Estimates, from a fitted model

For each compound: ML-estimated formation energy [eV/atom]; ML-estimated volume per atom [Å³]
Cs2Tb7: 0.03 44.2
Dy3Se4: -2.1 24.3
K2In2Ag3Br11: -1.1 30.8
TlCuIBr2: -0.61 30.5
Nd2CoO4: -3.0 13.14
Lu2Ni2Bi (Cmmm): -0.59 20.0
Ca2InF7 (P21/c): -3.6 13.21
La3Dy: -0.05 35.2
La3Ti11: 0.02 21.4
Ni5B: -0.17 9.90
Zr5Al: -0.22 21.8
Sr2Ni1.9Mg0.98Cd0.02: -0.08 25.8
Sb2Se: -0.15 28.2
Na2C2S4: -0.49 20.6
SrZn(SH)4·H2S: -0.69 17.06
BiSb2I9: -0.32 42.3
Mn3Ag: 0.05 15.36
GeTePd8Pt2: -0.26 15.31
Mn6N5.1Co0.3: -0.43 10.06
Ge2P2S: -0.26 21.5
Ni2O5Se: -1.1 11.15
Dy2Pt2O7: -2.2 11.98
Cs12V2Ge3O17: -2.1 22.2
Rb4GdClO3: -2.2 26.1
Gd0.4Eu0.6CoO2.985: -2.5 10.77
TbErCdPd3O7: -2.0 12.76
MnSeH2O5: -1.2 11.11
K2CuBr4: -1.4 31.6
NaB: 0.03 18.06
Na0.99K0.01Ag3O2: -0.56 16.11
Y2O2Se: -3.6 17.14
Mg4GaS8: -1.2 19.58